Approximate values from a learned model (not first-principles results).

At the ML-DFT (r2SCAN) level, monoclinic Y2Fe2Zn3 in C2/m, No. 12 shows a bulk modulus of 77 GPa.
At the ML-DFT (r2SCAN) level, Sr4Zn3In in P4/mmm shows a transverse speed of sound of 2.08 km/s.
At the ML-DFT (r2SCAN) level, cubic Ru2GaSb in Fm-3m, No. 225 shows a ħω of the lowest plasmon of 20.0 eV.
According to ML-DFT (r2SCAN), triclinic MgInPd8Au2 in P1, No. 1 has an unscreened Drude plasma energy of 4.30 eV.
According to ML-r²SCAN+U, tetragonal CaMn4Zn3O12 in I4/m, No. 87 has a phonon band center of 385 cm⁻¹.
At the ML-r²SCAN+rVV10 shifted to the HSE06 gap level, rhombohedral HgHBr2 in R-3m, No. 166 shows a constringence of 9.2.
At the ML-DFT (r2SCAN) level, trigonal Ac2O2Se in P-3m1, No. 164 shows a hole effective mass along [001] of 3.8 m_e.
At the ML-r²SCAN+rVV10 level, tetragonal In2AlAs3 in I-4m2, No. 119 shows a pressure coefficient of the band gap dE_g/dP of 96 meV/GPa.